Provenance: each value below was estimated by a machine-learned model emulating the named method, and none was calculated or measured. Some random noise has been added.

For a pair made of an Ag interstitial and a B atom occupying a Si lattice site (Ag_i–B_Si) in zinc-blende silicon carbide, the pair binding energy (> 0 is attractive) for neutral pair from neutral constituents at the surrogate DFT-HSE06 level of theory is 4.93 eV.
Result for a vacancy whose nearest neighbours include two S and two In in silicon, surrogate DFT-HSE06 level, total binding energy (energy released on assembling the neutral cluster from isolated neutral defects): 8.22 eV.
Surrogate DFT-HSE06 predicts the E_bind for neutral defects (energy released on pairing) for Ga on W's site next to interstitial S in 2H-WSe2 (P63/mmc) to be 1.1 eV.
The surrogate DFT-HSE06 value of the binding energy of the complex (positive = bound) for neutral defects for a defect pair of S at an interstitial site and a Be dopant on a Ge site (S_i–Be_Ge) in zinc-blende Si0.5Ge0.5 (ordered alloy) is 1.48 eV.
When an interface between W5Si3 (W5Si3 type) and Si(111) containing an interstitial Cl atom (remark: an idealized interface) is treated with surrogate DFT-r2SCAN, the interfacial segregation energy (energy at the preferred interface site, taking the semiconductor interior as zero) is -3.16 eV.
The surrogate r²SCAN+rVV10 prediction for the relaxed adhesion energy (work per area to split the interface, minimized over which surface keeps the impurity) of C-terminated W2C(110) (ζ-Fe2N type) covered first with a sheet density of 7.5e14 Ti atoms per cm² and then with Ru(0001) (remark: this method has passed no lab check, and failed one on pairs that react) is 4.5 J/m².
The surrogate DFT-r2SCAN value of the interfacial segregation energy (energy at the preferred interface site, taking the semiconductor interior as zero) for a single Cu interstitial at the interface of BaSi6 (relaxed from COD 8103027) on Si(100) (remark: an idealized interface) is -1.6 eV.
For a system consisting of a single B atom replacing Si at the interface that SiGe(100) forms with Zr5Ge3 (remark: an idealized interface), the surrogate DFT-r2SCAN bulk-to-interface segregation energy is -0.6 eV.
The surrogate r²SCAN+rVV10 value of the relaxed work of adhesion for an interface holding Cl at 4.8 atoms per nm² between TiAl(101) and La2SiO5(-101) (X1 oxyorthosilicate type) (remark: this method failed a lab check: a work of adhesion's change between two substrates) is about 0.43 J/m².
Checked the surrogate DFT-HSE06 binding energy of the complex (neutral pair from neutral constituents, positive means attraction) for the strontium–vacancy pair (Sr_{Ge}–Vac_{Ge}) in diamond-cubic Ge and got 2.7 eV.
Property: relaxed work of adhesion; system: the W(110)/TaN(001) (rock salt structure) junction incorporating 2.1e14 N atoms per square centimetre (remark: this method has passed no lab check, and failed one on pairs that react); surrogate r²SCAN+rVV10 value: about 4.0 J/m².
Q: What is the surrogate DFT-HSE06 binding energy (positive if they attract) (between neutral defects) for a Ni–H defect pair (Ni(i)–H(i)) in alpha-aluminum(III) oxide? A: 1.05 eV.
Our surrogate DFT-r2SCAN estimate of the segregation energy (final minus initial energy as the dopant leaves the semiconductor interior for the best interface site) for Ta at an interstitial site placed at the Zr5Pb3 (relaxed from COD 1522609)-on-Si(100) interface (remark: an idealized interface) is -1.94 eV.
The predicted solute segregation energy (energy with the dopant at its preferred interface site less that with it in the semiconductor) for an interface between AuCu3 and SiGe(100) containing Ga on the Si sublattice (remark: an idealized interface), using surrogate DFT-r2SCAN, is -0.57 eV.
For the relaxed separation energy per unit area for VC(001) (rock salt type) coated with RuAl(110), with B at an areal density of 5.2 nm^-2 at the boundary (remark: not checked against measurements), the surrogate DFT-r2SCAN value is 2.6 J/m².
